These notes report only estimates from a machine-learned model of what the named methods would give, not calculations or measurements. Some random noise has been added.

For the binding energy for Se on the Si sublattice in the first coordination shell of Bi at a site normally held by Si in SiGe, ordered as zinc blende (the real alloy is random) (remark: all defects neutral), the ML-estimated HSE06 value is 0.5 eV.
The pair binding energy (neutral charge states, negative if unbound) for the 1NN complex of Zn occupying one Ge site with the La_Ge substitutional defect in germanium, according to ML-estimated HSE06, is 1.38 eV.
For silicon with W at an interstitial site sitting right next to the Sn-on-Si substitution, the neutral-pair binding energy expected from ML-estimated HSE06 is -0.2 eV.
At the ML-estimated HSE06 level, the pair binding strength (energy by which the neutral pair lies below its separate neutral constituents) for one Nb atom in place of a host Ge atom immediately neighbouring the B_Si substitutional defect in SiGe, ordered as zinc blende (the real alloy is random) is about 1.2 eV.
Density functional theory with ML-estimated HSE06 puts the stepwise interstitial binding energy for a cluster of one Zn substituted next to a vacancy in Ge with the Zn interstitial attached (remark: all defects neutral) at about 4.3 eV.
We consider a vacant site bordered by two P and one Bi in substitutional positions in germanium (remark: all defects neutral), for which the ML-estimated HSE06 cumulative binding energy is 4.7 eV.
Applied to the N interstitial as a nearest neighbour of interstitial Hf in germanium, ML-estimated HSE06 gives the binding energy (cost of moving the two defects far apart, all species neutral) as 3.0 eV.
